Values estimated by a neural network for possibly hypothetical materials (not first-principles results).

[ML-r2SCAN, quasi-harmonic to first order] LaSi₂Ge₅Pt₂Rh (F4̄3m): direction-averaged linear expansion coefficient αL(300 K) computed with the r2SCAN functional = 9 ×10⁻⁶ K⁻¹
[ML-r2SCAN] K4Fe2P4Se9S3 (P21/m): CBM effective mass = 10 m₀